Estimated by a model fitted to DFT

* P6/mmm LaGa2(0001) on P6/mmm SrPd5(10-10): surrogate r2SCAN+rVV10 separation work 3.81 J m-2
* hexagonal ZnO (10-10) covered by rhombohedral MgPdF<sub>6</sub> (01-12): surrogate r2SCAN+rVV10 separation work 0.85 J m-2
* Fm-3m Au(111) on P-421c Pd4S(100): surrogate r2SCAN+rVV10 separation work 2.8 J m-2
* Os (0001) bonded to BaWO<sub>4</sub> (001) (scheelite structure): surrogate r2SCAN+rVV10 (remark: this method failed a lab check: a work of adhesion's change between two substrates) ideal work of separation (W<sub>sep</sub>) 0.87 J m-2
* Pm-3m CoGa(110) on Pnnm FeSe2(101): surrogate r2SCAN+rVV10 (remark: this method failed a lab check: work of separation) separation work 1.39 J m-2
* rhombohedral Bi<sub>2</sub>GeTe<sub>4</sub> (0001) covered by cubic Cu<sub>3</sub>Au (100): surrogate r2SCAN+rVV10 (remark: this method failed a lab check: work of separation) separation work 1.22 J m-2
* rhombohedral RbTbSe<sub>2</sub> (10-14) covered by cubic PbS (110): surrogate r2SCAN+rVV10 separation work 0.55 J m-2
* rock-salt LiI (110) covered by fcc Pt (111): surrogate r2SCAN+rVV10 (remark: this method failed a lab check: work of separation) separation work 0.94 J m-2
* monoclinic CuAl (10-1) covered by bcc Na (111): surrogate r2SCAN+rVV10 separation work 1.32 J m-2
* cubic ZrN (100) covered by TiSi<sub>2</sub> (111) (Fddd): surrogate r2SCAN+rVV10 separation work 1.73 J m-2
* Cmcm ZrSi(001) on P-3m1 PtSe2(0001): surrogate r2SCAN+rVV10 separation work 1.23 J m-2
* tetragonal LaCuOSe (100) covered by fcc Cu (110): surrogate r2SCAN+rVV10 (remark: this method failed a lab check: work of separation) separation work 1.26 J m-2
* CaCu5-type ThIr<sub>5</sub> (10-10) covered by rhombohedral HgIn (11-20): surrogate r2SCAN+rVV10 separation work 2.51 J m-2
* L12 VIr<sub>3</sub> (100) covered by hexagonal Tc (10-10): surrogate r2SCAN+rVV10 separation work 6.14 J m-2
* orthorhombic SrBi<sub>2</sub>Ta<sub>2</sub>O<sub>9</sub> (100) covered by β′-TaRu (110): surrogate r2SCAN+rVV10 (remark: this method failed a lab check: work of separation) separation work 3.37 J m-2
* R-3m Ba2NF(10-14) on P21/c ZnAs2(100): surrogate r2SCAN+rVV10 separation work 1.05 J m-2